Estimates from a network trained on simulations for materials that may not exist (not simulated directly).

With ML-r2SCAN, we obtain for Ti2Ga3Fe13Ge2 in Pm-3m a mean linear thermal expansion at 300 K of 12.0 ppm/K.

With ML-r2SCAN, quasi-harmonic to first order, we obtain for tetragonal Ni$_{3}$CuGe$_{6}$ in I4/mmm a mean linear thermal expansion at 300 K by r2SCAN of 17.3 10⁻⁶/K.

With ML-r2SCAN, quasi-harmonic to first order, we obtain for PdO2 in Pnnm a mean linear thermal expansion at 300 K by r2SCAN of 5.6 10⁻⁶/K.

Calculations on cubic Gd$_{3}$YO$_{6}$ in Ia$\bar{3}$ with ML-r2SCAN, quasi-harmonic to first order yield a mean linear thermal expansion at 300 K by r2SCAN of 6.7 10⁻⁶/K.

With ML-r2SCAN+rVV10, quasi-harmonic to first order, we obtain for triclinic GdTl$_{6}$CrI$_{6}$Br$_{6}$ in P1 a mean linear thermal expansion at 300 K by r2SCAN of 25.6 10⁻⁶/K.

With ML-r2SCAN, quasi-harmonic to first order, we obtain for hexagonal ThRu$_{3}$B$_{2}$ in P6/mmm a mean linear thermal expansion at 300 K by r2SCAN of 8.0 10⁻⁶/K.

Calculations on monoclinic Ti$_{4}$ON$_{3}$ in P2 with ML-r2SCAN yield a mean linear thermal expansion at 300 K of 6.9 ppm/K.

Calculations on cubic TaB$_{12}$ in Pm$\bar{3}$m with ML-r2SCAN, quasi-harmonic to first order yield a mean linear thermal expansion at 300 K by r2SCAN of 5.1 10⁻⁶/K.

Calculations on trigonal Nb$_{2}$InN in P$\bar{3}$m1 with ML-r2SCAN yield a mean linear thermal expansion at 300 K of 8.5 ppm/K.

Calculations on Ga2FeCo2Cu4Ag2W4 in R-3m with ML-r2SCAN, quasi-harmonic to first order yield a mean linear thermal expansion at 300 K by r2SCAN of 11.2 10⁻⁶/K.

With ML-r2SCAN+rVV10, we obtain for LiGeSbTe3 in P3m1 a mean linear thermal expansion at 300 K of 21.5 ppm/K.

With ML-r2SCAN, quasi-harmonic to first order, we obtain for PbGa2O5 in Immm a mean linear thermal expansion at 300 K by r2SCAN of 7.4 10⁻⁶/K.

With ML-r2SCAN, quasi-harmonic to first order, we obtain for orthorhombic YReCo in Imma a mean linear thermal expansion at 300 K by r2SCAN of 8.3 10⁻⁶/K.

With ML-r2SCAN+rVV10, quasi-harmonic to first order, we obtain for tetragonal K$_{2}$Mg$_{2}$AsP in P4mm a mean linear thermal expansion at 300 K by r2SCAN of 19.0 10⁻⁶/K.

Calculations on triclinic Mn$_{4}$Cd$_{2}$In$_{6}$SiGe$_{3}$As$_{16}$ in P1 with ML-r2SCAN+rVV10, quasi-harmonic to first order yield a mean linear thermal expansion at 300 K by r2SCAN of 5.5 10⁻⁶/K.

Calculations on rhombohedral Sc$_{4}$Rh$_{3}$Ga in R$\bar{3}$m with ML-r2SCAN, quasi-harmonic to first order yield a mean linear thermal expansion at 300 K by r2SCAN of 11.2 10⁻⁶/K.

Calculations on BaCa3Ge4O12 in Pm with ML-r2SCAN, quasi-harmonic to first order yield a mean linear thermal expansion at 300 K by r2SCAN of 9.2 10⁻⁶/K.

Calculations on Ca2HfO4 in C2/m with ML-r2SCAN yield a mean linear thermal expansion at 300 K of 9.1 ppm/K.

With ML-r2SCAN, quasi-harmonic to first order, we obtain for cubic Ba$_{3}$Al$_{4}$Cd$_{4}$Pt$_{3}$O$_{19}$ in Pm$\bar{3}$m a mean linear thermal expansion at 300 K by r2SCAN of 7.6 10⁻⁶/K.

With ML-r2SCAN, we obtain for monoclinic SrZnS$_{2}$O$_{6}$ in P2$_{1}$/m a mean linear thermal expansion at 300 K of 14.4 ppm/K.

With ML-r2SCAN, quasi-harmonic to first order, we obtain for orthorhombic Zr$_{6}$AlO$_{4}$ in Cmcm a mean linear thermal expansion at 300 K by r2SCAN of 7.8 10⁻⁶/K.

With ML-r2SCAN, we obtain for tetragonal WCrRh$_{6}$ in P4$_{2}$/nmc a mean linear thermal expansion at 300 K of 8.1 ppm/K.

Calculations on tetragonal AlZrCu$_{2}$ in P4mm with ML-r2SCAN, quasi-harmonic to first order yield a mean linear thermal expansion at 300 K by r2SCAN of 11.9 10⁻⁶/K.

Calculations on Gd4Ru9Rh3 in Cm with ML-r2SCAN, quasi-harmonic to first order yield a mean linear thermal expansion at 300 K by r2SCAN of 8.0 10⁻⁶/K.

With ML-r2SCAN+rVV10, quasi-harmonic to first order, we obtain for Zn2SiO4 in Pnma a mean linear thermal expansion at 300 K by r2SCAN of 2.2 10⁻⁶/K.

With ML-r2SCAN, we obtain for hexagonal Ba$_{3}$Co$_{9}$Ru$_{4}$W$_{2}$ in P6$_{3}$/mmc a mean linear thermal expansion at 300 K of 11.9 ppm/K.

Calculations on hexagonal TaVGaC in P6$_{3}$mc with ML-r2SCAN, quasi-harmonic to first order yield a mean linear thermal expansion at 300 K by r2SCAN of 7.0 10⁻⁶/K.

Calculations on Zr3SeS3 in P63/m with ML-r2SCAN+rVV10, quasi-harmonic to first order yield a mean linear thermal expansion at 300 K by r2SCAN of 8.9 10⁻⁶/K.

Calculations on orthorhombic CuSi$_{4}$Te$_{4}$P$_{4}$Rh$_{3}$ in Pca2$_{1}$ with ML-r2SCAN+rVV10, quasi-harmonic to first order yield a mean linear thermal expansion at 300 K by r2SCAN of 7.2 10⁻⁶/K.

With ML-r2SCAN, quasi-harmonic to first order, we obtain for monoclinic Be$_{2}$Sn$_{3}$O$_{8}$ in C2/m a mean linear thermal expansion at 300 K by r2SCAN of 4.6 10⁻⁶/K.

Calculations on orthorhombic Sr$_{2}$PrTi$_{6}$Si$_{9}$ in Pmmn with ML-r2SCAN yield a mean linear thermal expansion at 300 K of 9.6 ppm/K.

With ML-r2SCAN, quasi-harmonic to first order, we obtain for tetragonal PtThTe in P4/nmm a mean linear thermal expansion at 300 K by r2SCAN of 12.2 10⁻⁶/K.